Approximate values from a learned model for possibly hypothetical materials:

amorphous La66Zn34 oxide; ML-r2SCAN (remark: a learned potential made the glass); static dielectric constant: 22.9
amorphous 95SrO·5HfO2; ML-r2SCAN (remark: a learned potential made the glass); static dielectric constant: 13.9
amorphous Si0.53P0.24Ge0.13Al0.1O0.992N0.719; ML-r2SCAN (remark: a learned potential made the glass); static dielectric constant: 6.50
amorphous 36B2O3·34Y2O3·30Al2O3; ML-r2SCAN (remark: a learned potential made the glass); static dielectric constant: 10.3
amorphous Si0.88B0.12O0.204N1.157; ML-r2SCAN (remark: a learned potential made the glass); static dielectric constant: 7.7
amorphous Zn66Sn15Ga12In7 oxide; ML-r2SCAN (remark: a learned potential made the glass); static dielectric constant: 13.6
amorphous 83WO3·9.4Al2O3·7.6Li2O; ML-r2SCAN (remark: a learned potential made the glass); static dielectric constant: 9.0
amorphous Sr29Se51Te20; ML-r2SCAN (remark: a learned potential made the glass); static dielectric constant: 18.4
amorphous Si57Ni43 oxynitride with 50% N; ML-r2SCAN (remark: a learned potential made the glass); static dielectric constant: 8.8
amorphous 75HfO2·25WO3; ML-r2SCAN (remark: a learned potential made the glass); static dielectric constant: 16.0
amorphous 62.2GeO2·17.7Nb2O5·15.9TiO2·4.3Bi2O3; ML-r2SCAN (remark: a learned potential made the glass); static dielectric constant: 11.8
amorphous 69ZnO·22SiO2·9TiO2; ML-r2SCAN (remark: a learned potential made the glass); static dielectric constant: 11.3
amorphous As17Se55S28; ML-r2SCAN (remark: a learned potential made the glass); static dielectric constant: 7.9
amorphous Ge50In40As10 oxide; ML-r2SCAN (remark: a learned potential made the glass); static dielectric constant: 11.0
amorphous Si63W37 oxynitride with 30% N; ML-r2SCAN (remark: a learned potential made the glass); static dielectric constant: 7.9
amorphous Sn60In17Ge23; ML-r2SCAN (remark: a learned potential made the glass); static dielectric constant: 28.3